Estimated by a model fitted to DFT

compound & case & functional & result \\
\hline
monoclinic Ga$_{2}$O$_{3}$ & pair made of phosphorus substituting for oxygen and carbon substituting for oxygen & ML-estimated HSE06 & binding energy (positive if they attract) (Fermi level at mid-gap) 1.79 eV \\
hexagonal GeO$_{2}$ & pair made of yttrium substituting for germanium and gallium substituting for germanium & ML-estimated HSE06 & binding energy (positive if they attract) (Fermi level at the host's own trapped hole's level) 0.57 eV \\
hexagonal La$_{2}$O$_{3}$ & pair made of manganese substituting for lanthanum and hafnium substituting for lanthanum & ML-predicted HSE06 & binding energy (positive if they attract) (Hf_La(+1) + Mn_La(-2) → Hf_La–Mn_La(-1)) 0.55 eV \\
zinc-blende Si$_{0.5}$Ge$_{0.5}$ & pair made of nitrogen substituting for silicon and boron substituting for germanium, atomically ordered alloy & ML-estimated HSE06 & binding energy (positive if they attract) (B_Ge(-1) + N_Si(+1) → B_Ge–N_Si(0)) 0.17 eV \\